Machine-learning estimates for materials that may not exist (not first-principles results):

With ML-r²SCAN+rVV10 with HSE06 band edges, we obtain for a Te vacancy defect (VTe) in Ca5Te4Se (P3m1) (in the growth that favours it most) (remark: further charges may be stable) a formation energy with the Fermi level at midgap of 0.40 eV.
With ML-r²SCAN with HSE06 band edges, we obtain for Mn on Ga's site in LaGaO3 (Pnma) (in the growth that favours it most) (remark: further charges may be stable) a formation energy with the Fermi level at midgap of -0.01 eV.
Calculations on Zn on the Cd site (ZnCd) in Zn3CdS4 (P3m1) (in the growth that favours it most) with ML-r²SCAN with HSE06 band edges (remark: further charges may be stable) yield a formation energy with the Fermi level at midgap of -0.15 eV.
Calculations on Nb on Pt's site in PtO2 (P63/mmc) with an ML model of the study of a defect (r²SCAN+rVV10, against HSE06's band edges) (remark: further charges may be stable) yield a mid-gap defect formation energy in the most favourable chemical-potential limit of 1.91 eV.
With ML-r²SCAN with HSE06 band edges, we obtain for Cr substituting for Ti (CrTi) in Pb4Zr3TiO12 (PZT 75/25) (P1) (in the growth that favours it most) (remark: further charges may be stable) a formation energy with the Fermi level at midgap of -0.12 eV.
Calculations on an O vacancy defect (VO) in ZnMgOS (Cmcm) with an ML model of the study of a defect (r²SCAN+rVV10, against HSE06's band edges) (remark: further charges may be stable) yield a mid-gap defect formation energy in the most favourable chemical-potential limit of 1.69 eV.
With an ML model of the study of a defect (r²SCAN, against HSE06's band edges), we obtain for Ag in an interstitial position (Ag_i) in TlNbTaYO8 (C2/c) (remark: further charges may be stable) a mid-gap defect formation energy in the most favourable chemical-potential limit of 2.56 eV.
Calculations on O substituting for Te (OTe) in GaTe (gallium telluride) (C2/m) (in the growth that favours it most) with ML-r²SCAN+rVV10 with HSE06 band edges (remark: further charges may be stable) yield a formation energy with the Fermi level at midgap of 1.30 eV.
Calculations on Li in an interstitial position (Li_i) in Al2SrC2 (Fddd) with an ML model of the study of a defect (r²SCAN, against HSE06's band edges) (remark: further charges may be stable) yield a mid-gap defect formation energy in the most favourable chemical-potential limit of 0.77 eV.
Calculations on C on Sb's site in ScPdSb (F-43m) (in the growth that favours it most) with ML-r²SCAN with HSE06 band edges (remark: further charges may be stable) yield a formation energy with the Fermi level at midgap of 4.15 eV.
Calculations on As substituting for Si (AsSi) in ZnCu2SiTe2S2 (C2) (in the growth that favours it most) with ML-r²SCAN with HSE06 band edges (remark: further charges may be stable) yield a formation energy with the Fermi level at midgap of 1.80 eV.
With an ML model of the study of a defect (r²SCAN, against HSE06's band edges), we obtain for Zn substituting for La (ZnLa) in Mo9Ga2La12O48 (C2/c) (remark: further charges may be stable) a mid-gap defect formation energy in the most favourable chemical-potential limit of 1.75 eV.
With ML-r²SCAN+rVV10 with HSE06 band edges, we obtain for Ti substituting for Zn (TiZn) in Zn4CdTe4Se (Imm2) (in the growth that favours it most) (remark: further charges may be stable) a formation energy with the Fermi level at midgap of 1.30 eV.
Calculations on Ho substituting for Sr (HoSr) in Sr2BaF6 (I4/mmm) (in the growth that favours it most) with ML-r²SCAN with HSE06 band edges (remark: further charges may be stable) yield a formation energy with the Fermi level at midgap of -2.48 eV.
With ML-r²SCAN with HSE06 band edges, we obtain for interstitial Ca (Ca_i) in InCa4NaS6 (C2/m) (in the growth that favours it most) (remark: further charges may be stable) a formation energy with the Fermi level at midgap of 2.66 eV.
With ML-r²SCAN with HSE06 band edges, we obtain for interstitial Zr (Zr_i) in ZrO2 (zirconia) (Pnma) (in the growth that favours it most) (remark: further charges may be stable) a formation energy with the Fermi level at midgap of 1.73 eV.
With ML-r²SCAN+rVV10 with HSE06 band edges, we obtain for C substituting for Bi (CBi) in Bi2Mg2Ba (P-3m1) (in the growth that favours it most) (remark: further charges may be stable) a formation energy with the Fermi level at midgap of 2.59 eV.
Calculations on samarium substituting for magnesium in trigonal MgScGaTiO6 (P-3) (Δμ at the growth limit of lowest defect ΔH_f) with ML-r²SCAN with HSE06 band edges (remark: further charges may be stable) yield a formation energy with the Fermi level at midgap of 0.25 eV.
Calculations on Ga vacancy in Sc3GaTe6 (Cmc21) (in the growth that favours it most) with ML-r²SCAN+rVV10 with HSE06 band edges (remark: further charges may be stable) yield a formation energy with the Fermi level at midgap of 0.81 eV.
Calculations on Mg substituting for Cu (MgCu) in AlInCu2Te4 (I-42m) (in the growth that favours it most) with ML-r²SCAN+rVV10 with HSE06 band edges (remark: further charges may be stable) yield a formation energy with the Fermi level at midgap of 0.56 eV.
Calculations on As substituting for S (AsS) in MoCuTlSe2S2 (C2) (in the growth that favours it most) with ML-r²SCAN with HSE06 band edges (remark: further charges may be stable) yield a formation energy with the Fermi level at midgap of 0.91 eV.
Calculations on N substituting for O (NO) in Sc3B5O12 (I4_1md) (in the growth that favours it most) with ML-r²SCAN with HSE06 band edges (remark: further charges may be stable) yield a formation energy with the Fermi level at midgap of 1.99 eV.
Calculations on As on the S site (AsS) in AsS3 (I2_13) (in the growth that favours it most) with ML-r²SCAN+rVV10 with HSE06 band edges (remark: further charges may be stable) yield a formation energy with the Fermi level at midgap of 1.17 eV.
Calculations on Ga substituting for Mg (GaMg) in Hg2MgTe3 (Cmc2_1) (in the growth that favours it most) with ML-r²SCAN+rVV10 with HSE06 band edges (remark: further charges may be stable) yield a formation energy with the Fermi level at midgap of -0.03 eV.